Estimates, from a fitted model

For each compound: ML-estimated lattice constant c [Å]; ML-estimated formation enthalpy [eV per atom]; ML-estimated room-temperature thermal conductivity [W/(m K)]
Nd0.04Yb0.96VS4 (I41/amd): 8.36 -1.4 2.05
O2SbY2 (I4/mmm): 13.57 -2.9 19.2
Cd2SnCl6 (P-3m1): 12.84 -1.2 0.73
Zn4AgClO4 (P4/n): 6.46 -1.5 1.99
CaCo2N (P63/mmc): 8.12 -0.46 6.7
Li2MnH6O (R-3): 9.69 -0.59 3.09
KYO2 (R-3m): 19.77 -3.1 6.7
Cs0.1K0.9ErF4 (P31): 9.25 -4.0 2.14
Te4P3 (R-3): 22.66 0.04 1.52
PrSnSi (I41md): 12.20 -0.67 14.7
As2CeRb3 (P-3m1): 12.58 -0.8 0.93
YSiO (P6/mmm): 10.92 -2.4 5.8
Al2C (P63/mmc): 9.63 -0.19 26.5